Properties predicted by machine learning for possibly hypothetical materials (not simulated directly):

Compound; Symmetry; Case; Theory; Result
ZrAl2; Pbcm; (013) surface; ML-RPBE; ΔE_H (RPBE) -0.62 eV
W₃V₅; Cmmm, no. 65; (110) face; ML-RPBE; ΔE_N (RPBE) -2.32 eV
BaLu₂TlCdGaO₈; C2/m, no. 12; (110) face; ML-RPBE; ΔE_C (RPBE) 3.90 eV
BiMo₃Te₃; Imma, no. 74; (110) face; ML-RPBE; ΔE_N (RPBE) 1.19 eV
Ca₂Cu₅Si₂; P4/mmm, no. 123; (110) face; ML-RPBE; RPBE E_ad(CO) -0.97 eV
Cd₃Ga₄Ge₄Sb₂O₂₀; Cm, no. 8; (100) face; an ML model of the study of adsorption in HSE06 (starting from r²SCAN's structures); HSE06 adsorption energy of H -0.13 eV
spinel Ni₂MnO₄; -; (100) face; ML-r²SCAN; NH₃ adsorption energy (r2SCAN) -1.39 eV
HfNi6Ir2Au; P4/mnc; (100) surface; an ML model of the study of adsorption in HSE06 (starting from r²SCAN's structures); HSE06 adsorption energy of O -0.31 eV
RuB; P6₃/mmc, no. 194; (10-10) face; ML-r²SCAN; H₂O adsorption energy (r2SCAN) -0.68 eV
Co₂TiNa; Fm-3m, no. 225; (110) face; ML-RPBE; ΔE_Cl (RPBE) -2.00 eV
Ti₃Ga₃Al₂; R3m, no. 160; (0001) face; ML-RPBE; ΔE_H (RPBE) -0.16 eV
TiAs; P6₃/mmc, no. 194; (10-10) face; ML-RPBE; ΔE_C (RPBE) 3.02 eV
CeNiP₂; Cmcm, no. 63; (131) face; ML-RPBE; RPBE E_ad(CO) -1.17 eV
Ra2P; P-3m1; (10-12) surface; ML-r²SCAN; r²SCAN ΔE_ads(F) -2.97 eV
Sc₄FeZn₃; P4/mmm, no. 123; (113) face; ML-RPBE; ΔE_H (RPBE) -0.76 eV
Mg₁₄CrSb; I4mm, no. 107; (001) face; ML-RPBE; ΔE_N (RPBE) -0.72 eV